Output of a DFT surrogate for real and hypothetical materials:

cubic ordered Cd0.75Zn0.25Se [P-43m, cubic], substitutional Mn impurity at the Zn site, in the growth that favours it most / ML-r2SCAN+rVV10 with HSE06 band edges (remark: further charges may be stable) / defect formation energy of the 0 charge state for EF at the valence band edge: -0.07 eV
orthorhombic magnesium orthostannate [Imma, orthorhombic], antisite Mg on the Sn sublattice, in the growth that favours it most / ML-r2SCAN with HSE06 band edges (remark: further charges may be stable) / defect formation energy of the 0 charge state for EF at the valence band edge: 3.74 eV
orthorhombic sodium monophosphide [P2_12_12_1, orthorhombic], substitutional O impurity at the P site, in the growth that favours it most / ML-r2SCAN with HSE06 band edges (remark: further charges may be stable) / defect formation energy of the 0 charge state for EF at the valence band edge: 2.28 eV
AlN [P63mc], S on N's site, in the growth that favours it most / ML-r2SCAN with HSE06 band edges (remark: further charges may be stable) / defect formation energy of the 0 charge state for EF at the valence band edge: 3.60 eV
monoclinic InAl2Sb3 [Cc, monoclinic], substitutional Zn impurity at the In site, in the growth that favours it most / ML-r2SCAN+rVV10 with HSE06 band edges (remark: further charges may be stable) / defect formation energy of the 0 charge state for EF at the valence band edge: 0.68 eV
monoclinic magnesium molybdate [C2/m, monoclinic], substitutional N impurity at the O site, in the growth that favours it most / ML-r2SCAN with HSE06 band edges (remark: further charges may be stable) / defect formation energy of the 0 charge state for EF at the valence band edge: 3.78 eV
Cu2ZnSiTe2S2 [C2], Se on S's site, in the growth that favours it most / ML-r2SCAN with HSE06 band edges (remark: further charges may be stable) / defect formation energy of the 0 charge state for EF at the valence band edge: 0.05 eV
tetragonal Ba3Al2O6 [I4/mmm, tetragonal], substitutional Si impurity at the Al site, in the growth that favours it most / ML-r2SCAN with HSE06 band edges (remark: further charges may be stable) / defect formation energy of the 0 charge state for EF at the valence band edge: 1.94 eV
monoclinic GeSi2As3 [Cm, monoclinic], Ge self-interstitial, in the growth that favours it most / ML-r2SCAN with HSE06 band edges (remark: further charges may be stable) / defect formation energy of the 0 charge state for EF at the valence band edge: 2.07 eV
monoclinic RaPO3F [P2_1/c, monoclinic], Ra self-interstitial, in the growth that favours it most / ML-r2SCAN+rVV10 with HSE06 band edges (remark: further charges may be stable) / defect formation energy of the 0 charge state for EF at the valence band edge: 6.41 eV
orthorhombic ordered MgTe0.75S0.25 [Pmm2, orthorhombic], substitutional N impurity at the S site, in the growth that favours it most / ML-r2SCAN+rVV10 with HSE06 band edges (remark: further charges may be stable) / defect formation energy of the 0 charge state for EF at the valence band edge: 2.20 eV
cubic Y3Ag3Sb4 [I-43d, cubic], Ag vacancy, in the growth that favours it most / ML-r2SCAN with HSE06 band edges (remark: further charges may be stable) / defect formation energy of the 0 charge state for EF at the valence band edge: 0.67 eV